Surrogate-model predictions

Q: What does estimated r2SCAN+rVV10 give for Pnma BaI₂(001) on R3̄m MgAl₂Se₄(0001)?
A: The separation work is 0.18 J/m^2.

Task: estimate the estimated r2SCAN+rVV10 result for R3̄m PtCoO₂(0001) on P3̄m1 HfSe₂(0001) (remark: this method failed a lab check: work of separation).
Answer: separation work 2.18 J/m^2

Q: What does estimated r2SCAN+rVV10 give for Ccce AuSn₄(010) on R3̄m NaYS₂(101̄4) (remark: this method failed a lab check: work of separation)?
A: The separation work is 0.59 J/m^2.

Q: What does estimated r2SCAN+rVV10 give for the RuAl(110)/Ta-ended Ta₂N(101̄1) interface (remark: this method has passed no lab check, and failed one on pairs that react)?
A: The ideal work of separation (W_sep) is 4.57 J/m^2.

Task: estimate the estimated r2SCAN+rVV10 result for P6₃/mmc PdTe(101̄1) on P6₃/mmc PtSb(101̄0).
Answer: separation work 1 J/m^2

Task: estimate the estimated r2SCAN+rVV10 result for I41/amd YSi2(101) on R-3 SbI3(01-12) (remark: this method failed a lab check: work of separation).
Answer: separation work 1.53 J/m^2

Task: estimate the estimated r2SCAN+rVV10 result for Pmmn TaNi₃(010) on P6/mmm NbAu₂(101̄0).
Answer: separation work 5.52 J/m^2

Q: What does estimated r2SCAN+rVV10 give for Pm3̄m ThRh₃(100) on Fm3̄m Co₂MnGe(110)?
A: The separation work is 4.42 J/m^2.

Task: estimate the estimated r2SCAN+rVV10 result for the Os(0001)/TiAl-ended Ti₃AlN(001) interface (remark: this method has passed no lab check, and failed one on pairs that react).
Answer: ideal work of separation (W_sep) 4.76 J/m^2

Task: estimate the estimated r2SCAN+rVV10 result for Pnnm CrB₄(001) on P4/mmm TaRu(101).
Answer: separation work 5.15 J/m^2

Q: What does estimated r2SCAN+rVV10 give for Pm3̄n Nb₃Sn(100) on Fm3̄m LaN(100) (remark: this method failed a lab check: work of separation)?
A: The separation work is 2.35 J/m^2.

Task: estimate the estimated r2SCAN+rVV10 result for P6₃/mmc Ti(101̄0) on Pm3̄m Pd₃Sn(111).
Answer: separation work 3.92 J/m^2

Task: estimate the estimated r2SCAN+rVV10 result for Pnma IrGe(001) on Pm3̄m TlBr(110) (remark: this method failed a lab check: work of separation).
Answer: separation work 0.68 J/m^2

Q: What does estimated r2SCAN+rVV10 give for Fm3̄m LaS(100) on P6/mmm AlB₂(0001)?
A: The separation work is 2.36 J/m^2.

Q: What does estimated r2SCAN+rVV10 give for Fm3̄m LaMg₃(110) on Ama2 Sr₂GeSe₄(100) (remark: this method failed a lab check: work of separation)?
A: The separation work is 1.39 J/m^2.

Task: estimate the estimated r2SCAN+rVV10 result for P4/mmm CoPt(101) on C2/c Pd5B2(201).
Answer: separation work 3.33 J/m^2